Surrogate-model predictions

silicon, interstitial zirconium (Zr(i)) diffusion, q=+1
functional: estimated DFT-HSE06
migration barrier: 2.36 eV

indium(III) phosphide, interstitial sulfur (S(i)) diffusion, q=-2
functional: ML-predicted DFT-HSE06
migration barrier: 1.15 eV

SiC in P63mc, Zr migration by the interstitial mechanism, 4H, charge +2
functional: ML-estimated DFT-r2SCAN
migration barrier: 2.41 eV

corundum aluminium oxide, interstitial molybdenum (Mo(i)) diffusion, q=+4
functional: ML-estimated DFT-HSE06
migration barrier: 3.9 eV

cadmium telluride, interstitial nitrogen (N(i)) diffusion, q=0
functional: ML-predicted DFT-r2SCAN
migration barrier: 0.82 eV

zinc-blende ZnS, zinc-vacancy-assisted migration of zinc-site rhenium, q=-2
functional: surrogate DFT-HSE06
migration barrier: 1.83 eV

bixbyite scandium(III) oxide, scandium-vacancy-assisted migration of scandium-site barium, q=-4
functional: ML-estimated DFT-r2SCAN
migration barrier: 2.93 eV

TiO2 in P42/mnm, Sn migration by the interstitial mechanism, rutile, charge +2
functional: estimated DFT-r2SCAN
migration barrier: 1.21 eV

ZrO2 in P21/c, Ba migration by the interstitial mechanism, monoclinic, charge +2
functional: ML-estimated DFT-r2SCAN
migration barrier: 2.1 eV

hexagonal boron nitride, interstitial rhenium (Re(i)) diffusion, q=+1
functional: ML-estimated DFT-HSE06
migration barrier: 0.56 eV